Li21Pu7GeSe22 [P3] by ML-r²SCAN → hole effective mass 7.4 m₀
SnCsF4 [P-31c] by ML-r²SCAN → hole effective mass 3.7 m₀
RhOCl [F-43m] by ML-r²SCAN → hole effective mass 3.5 m₀
TiCaLi2O4 [Pnma] by ML-r²SCAN → hole effective mass 4.1 m₀
Pd2MnF6 [C2/m] by ML-r²SCAN+rVV10 → hole effective mass 3.7 m₀
HfCs4Te4 [I-42m] by ML-r²SCAN+rVV10 → hole effective mass 2.61 m₀
zinc silicon diphosphide [I-42d] by ML-r²SCAN, without spin-orbit coupling, averaged at 300 K, over all directions → average hole effective mass 0.46 m₀
H11C14SBrN6 [I-4] by ML-r²SCAN+rVV10 → hole effective mass 11.2 m₀
K3TlTeAu3S4 [C2/m] by ML-r²SCAN+rVV10 → hole effective mass 1.32 m₀
Mo2Zr2Mg2S13 [P21/m] by ML-r²SCAN+rVV10 → hole effective mass 1.98 m₀
CoAlYBO6 [P-1] by ML-r²SCAN+U → hole effective mass 6.6 m₀
Ti3SBr4Cl3 [P3] by ML-r²SCAN+U+rVV10 → hole effective mass 8.3 m₀
Be3CdO4 [Cmcm] by ML-r²SCAN → hole effective mass 1.58 m₀
HoCa4Ba3SbO11 [P63/mmc] by ML-r²SCAN → hole effective mass 2.34 m₀
dipotassium hexafluorozirconate [Fmm2] by ML-r²SCAN → hole effective mass 16.4 m₀
PtBaGeO4 [Amm2] by ML-r²SCAN → hole effective mass 2.10 m₀
magnesium gallium sulfide [P21/c] by ML-r²SCAN+rVV10 → hole effective mass 2.36 m₀
BiAgK2Cl6 [Fm-3m] by ML-r²SCAN+rVV10 → hole effective mass 0.52 m₀
TiMnMg2O6 [Fm-3m] by ML-r²SCAN+U → hole effective mass 1.84 m₀
HgPo3B6IF19 [P21/m] by ML-r²SCAN+rVV10 → hole effective mass 1.56 m₀
K2AsS3 [P63mc] by ML-r²SCAN+rVV10 → hole effective mass 2.14 m₀
NaLiV2O6 [C2/c] by ML-r²SCAN → hole effective mass 7.2 m₀
Ti17CrO36 [Cm] by ML-r²SCAN+U → hole effective mass 13.6 m₀
Tc2Ti2Ba5O13 [Cmm2] by ML-r²SCAN → hole effective mass 3.7 m₀
InNaI2 [R3m] by ML-r²SCAN+rVV10 → hole effective mass 0.92 m₀
Cd33Te22Se10O [P1] by ML-r²SCAN+rVV10 → hole effective mass 0.81 m₀
ordered Cs0.875Rb0.125F [C2/m] by ML-r²SCAN → hole effective mass 3.5 m₀
FrScF4 [Cmcm] by ML-r²SCAN → hole effective mass 7.1 m₀
ZnMgY4S8 [I-4m2] by ML-r²SCAN+rVV10 → hole effective mass 1.23 m₀
Tc2CaO8 [C2/m] by ML-r²SCAN → hole effective mass 6.3 m₀
Sc2MgSiO6 [R3] by ML-r²SCAN → hole effective mass 3.7 m₀
CuRb2AuO4 [Immm] by ML-r²SCAN → hole effective mass 2.65 m₀